Estimates, from a fitted model

For each compound: ML-estimated coefficient of thermal conductivity [W/(m K)]; ML-estimated Debye temperature [K]; ML-estimated linear thermal expansion coefficient [10⁻⁶ K⁻¹]
Pr<sub>3</sub>FeNiN<sub>2</sub>O<sub>12</sub>, 1.9 382 11
P-6 Ho<sub>2</sub>Ni<sub>12</sub>As<sub>7</sub>, 3.5 337 13
Ba<sub>2</sub>SbCl, 1.4 174 25
MgSeO4, 5.2 482 12
CsNb<sub>3</sub>Br<sub>7</sub>O, 0.80 156 24
Ca<sub>2</sub>Ag<sub>3</sub>Cl<sub>7</sub>, 0.62 191 27
ErLuO<sub>3</sub>, 3.5 393 8
EuPtC, 6.3 237 10